Learned estimates of DFT results for known or invented materials:

Calculations on amorphous La54Zr36Ga10 oxide with ML-r2SCAN+rVV10 (remark: a learned potential made the glass) yield an elastic modulus of 97 GPa.
With ML-DFT-r2SCAN, we obtain for SrCaAuP [F-43m, no. 216] an effective mass of electrons of 0.157 m_0.
Calculations on ordered GeSe0.8S0.2 [Cm, no. 8] with ML-DFT-HSE06 yield a predicted Eg of 0.79 eV.
With an ML model of the study of adsorption in HSE06+D4 (starting from r2SCAN's structures), we obtain for the (11-23) surface of Sc2Te3 [R-3] an adsorption energy E_ads of CO calculated using HSE06 with the D4 dispersion correction of -0.85 eV.
With ML-DFT-PBEsol, we obtain for CaCuGe3N5(101) surface [C2/m, no. 12] a γ_surf of 1.26 J/m^2.
Calculations on R-3m Sr3V2O8(0001) on P21/c Mg3P2O8(011) with ML-r2SCAN+rVV10 with HSE06 band edges yield a VBO (Sr3V2O8 − Mg3P2O8) of 1.28 eV.
Calculations on an In(101) contact to 1L WSSe (Se side down) with ML-r2SCAN+rVV10 with HSE06 band edges (remark: this method failed a lab check) yield an n-type barrier height of 0.70 eV.
With ML-r2SCAN+rVV10, we obtain for RbCuGeAs2S4 [Pm, no. 6] (temperature: 300) an isotope-pure κph at T = 300 K, averaged over directions (BTE, r2SCAN) of 0.83 W/mK.